These calculated values have been blurred a little, so none is exact

Crystal & Space group & System & Theory & Remark & Result \\
\hline
LaAlO3 & R-3c & Zr in interstitial configuration in the +4 charge state, rhombohedral & approximate r2SCAN & In r2SCAN a form with the displaced host atom further from the guest, or the host further rearranged, lies up to 0.5 eV below the lowest compact form & migration energy (in all three dimensions) 2.69 eV \\
polar orthorhombic HfO2 & - & Mg replacing a Hf atom paired with substitutional Ti on the Hf sublattice & approximate HSE06 & the host may rearrange around Mg_Hf–Ti_Hf(+1); a lower state of Mg_Hf–Ti_Hf(+1) may be missing; the host may rearrange around Mg_Hf–Ti_Hf(0) & transition level below conduction band (+1/0) 4.99 eV \\
YF3 & - & Zn in interstitial configuration in charge state +2, orthorhombic & approximate r2SCAN & - & hopping barrier for long-range diffusion (along [0 1 0]) 1.78 eV \\
β-Ga2O3 & - & complex of F substituting for O and a Ti atom occupying a Ga site & approximate HSE06 & - & fixed-charge binding energy (q = +1) 0.3 eV \\
w-AlN & - & substitutional Ge on the Al sublattice paired with Ge in place of one Al atom & approximate HSE06 & - & binding energy (Fermi level at mid-gap) -0.3 eV \\
bixbyite In2O3 & - & Si on In's site next to Zn on In's site & approximate HSE06 & - & binding energy (attraction positive) for Si_In(+1) + Zn_In(-1) → Si_In–Zn_In(0) 0.46 eV \\
Pt & - & F on interstitial sites, fcc & approximate r2SCAN & - & activation energy for migration (in all three dimensions) 0.39 eV \\
monoclinic ZrO2 & P21/c & Cl substituting for O and F at an interstitial site on neighbouring sites & approximate HSE06 & - & ε(0/-1) − E_V 4.85 eV \\
crystalline InGaZnO4, with Ga and Zn ordered in rows & - & Hf replacing an In atom beside F at an O site & approximate HSE06 & - & energy lowering upon pairing, F_O(+1) + Hf_In(+1) → F_O–Hf_In(+2) -0.03 eV \\
4H-SiC & - & nearest-neighbor pair of Ge replacing a Si atom and Al substituting for Si & approximate HSE06 & - & E_B (neutral) -0.61 eV \\
α-Al2O3 & - & chlorine replacing an oxygen atom next to germanium on the aluminum site & approximate HSE06 & - & ε(0/-1) − E_V 7.55 eV \\
TiO2 & - & Sb_int with charge +5, rutile & approximate HSE06 & r2SCAN's barrier changed by -0.58 eV from the smaller supercell to the larger, so it may not be converged in the cell's size & migration energy (within the (0 0 1) plane) 1.57 eV \\